# Output of a DFT surrogate (not simulated directly)

MnSrF$_4$ (space group I4$_1$/a) by ML-r2SCAN+U and HSE06 -> electronic permittivity 2.17
CdCa$_3$Te$_8$ (space group R$\bar{3}$) by ML-HSEsol -> electronic permittivity 8.4
Li$_3$CO$_4$(OH)$_2$ (space group P2$_1$/m) by ML-r2SCAN and HSE06 -> electronic permittivity 2.31
LaZn3P3 (space group P63/m) by ML-r²SCAN -> electronic permittivity by r2SCAN 11.2
InNaSe$_2$ (space group Fd$\bar{3}$m) by ML-r²SCAN -> electronic permittivity 6.68
RaSeS$_2$ (space group P$\bar{4}$2$_1$m) by ML-r2SCAN and r2SCAN+rVV10 -> electronic permittivity 5.95
BaZnPtTe3 (space group Pmn21) by ML-r²SCAN -> electronic permittivity by r2SCAN 9.2
MnCl$_2$·H$_2$O (space group Pna2$_1$) by ML-HSE -> electronic permittivity 2.90
CdMnIn$_2$F$_6$ (cadmium manganese indium fluoride) (space group Fm$\bar{3}$m, #225) by ML-HSE -> electronic permittivity 3.33
Al$_3$BN$_4$ (space group P$\bar{4}$3m) by ML-HSE -> electronic permittivity 4.33
SnLiSb (space group I$\bar{4}$2m) by ML-r2SCAN and r2SCAN+rVV10 -> electronic permittivity 20.2
SrNiP$_2$O$_8$ (space group C2/m) by ML-HSE -> electronic permittivity 4.29